Predictions of a model fitted to DFT for possibly hypothetical materials (not calculations).

ML-r2SCAN+U and HSE06 run on Na2FeH2P2O6 (space group Pnma) finished: high-frequency dielectric constant ε_∞ = 2.50
ML-DFT (r2SCAN) run on AlZnSiHfOx glass (Al:Zn:Si:Hf = 36:34:15:15) (remark: a learned potential made the glass) finished: static relative permittivity = 10.6
ML-DFT (r2SCAN) run on aluminum boron lanthanum oxide glass (B/(Al+B+La) = 0.28, La/(Al+B+La) = 0.03) (remark: a learned potential made the glass) finished: static relative permittivity = 7.7
ML-r2SCAN+rVV10 run on P2_1/m MoTe2(001)/P-3m1 BaMg2P2(10-11) junction (remark: this method failed a lab check) finished: separation work = 0.43 J/m2
ML-HSE06 on a learned potential's paths run on BaSe (space group Pnma), migration of the Se vacancy, ion charge: -2, path: the easiest finished: migration energy barrier = 1.20 eV
ML-DFT (r2SCAN) run on ZnS(001)/PtPb4 interface finished: interfacial energy per unit area (γ_int) = 0.66 J/m2
ML-r2SCAN with hybrid band edges run on amorphous Nb0.8Ca0.2O2.2 on InAs (remark: a learned potential made the glass; this method failed a lab check) finished: conduction band offset (insulator relative to the semiconductor) = 2.31 eV
ML-r2SCAN+rVV10 run on K2SiGeBi2S8 (space group P-1) finished: incompressibility = 24.0 GPa
ML-hybrid DFT (HSE06) run on Al3Si4Sb3 (space group R-3m) finished: predicted band gap E_g = 0.50 eV
ML-DFT (r2SCAN) run on PdSr2F6 (space group Cmce) finished: hole effective mass m_p* = 21.4 m_0
ML-DD-RSH-CAM run on ordered CaMg2.5Zn0.5Sn5Sb6 (space group Cm), missing Sb atom (v_Sb) (remark: further charges may be stable) finished: ε(0/1-) − E_v = 0.15 eV
ML-DFT (r2SCAN) run on film of Pb3Ir on a-Al2O3 (remark: a learned potential made the glass; this method failed a lab check) finished: Φ_m,eff = 4.06 eV
ML-hybrid DFT (HSE06) run on Ti3Ca2SrF15 (space group P-1) finished: predicted band gap E_g = 2.97 eV
an ML model of the study of adsorption in HSE06+D4 (starting from r2SCAN+D4's structures) run on Bi4PSe7 (space group P-3m1), (0001) facet finished: ΔE_ads(CO) at the HSE06-D4 level = -0.16 eV
ML-DFT (r2SCAN) run on Na–In–Te glass (32 at.% Na, 13 at.% In and 55 at.% Te) (remark: a learned potential made the glass) finished: static relative permittivity = 18.7
ML-DFT (r2SCAN) run on V3Zn2S6 (space group Pmma) finished: shear modulus μ = 43.9 GPa